Properties predicted by machine learning for possibly hypothetical materials:

| Crystal | Space group | Case | Method | Ionization potential [eV] |
|---|---|---|---|---|
| TiInO3 (01-12) surface | #148 | from the bulk band edges | ML-DFT-r2SCAN | 5.09 |
| BeGeP2 | I-42d | (001) surface, from the bulk band edges | ML-DFT-r2SCAN | 5.66 |
| Cs2PbS3 (0 1 -1) surface | #2 | from the bulk band edges | ML-DFT-HSE06 | 4.98 |
| CaGeAs6P2O21 (0001) surface | #147 | from the bulk band edges | ML-DFT-HSE06 | 8.68 |
| AgSbMo6C2S21 (11-23) surface | #160 | from the bulk band edges | ML-r²SCAN+rVV10 | 5.44 |
| Cs2NaC6N9 (10-10) surface | #176 | from the bulk band edges | ML-DFT-HSE06 | 6.53 |
| LaAsS (1 0 0) surface | #62 | from the bulk band edges | ML-DFT-HSE06 | 4.69 |
| SrMnSeO6 | P312 | (11-20) surface, from the bulk band edges | ML-r²SCAN+U | 7.57 |
| Li6Mg2SnSe6 (11-20) surface | #148 | from the bulk band edges | ML-DFT-r2SCAN | 4.85 |
| CaAl2HfO6 (0 1 0) surface | #31 | from the bulk band edges | ML-DFT-r2SCAN | 7.35 |
| indium(III) chloride (InCl3) | #167 | (01-12)-oriented surface, from the bulk band edges | ML-DFT-HSE06 | 9.42 |
| Mn2PdO6 (1 0 -1) surface | #12 | from the bulk band edges | ML-r²SCAN+U | 7.53 |
| Rb2PdS2 (0 1 1) surface | #71 | from the bulk band edges | ML-DFT-HSE06 | 3.62 |
| Sc2ZnS4 (1 0 0) surface | #62 | from the bulk band edges | ML-DFT-HSE06 | 7.02 |
| CaYCuSe3 | Cmcm | (130) surface, from the bulk band edges | ML-DFT-HSE06 | 4.82 |
| Na6Li2Ge3IrO12 (1 1 0) surface | #36 | from the bulk band edges | ML-DFT-r2SCAN | 4.04 |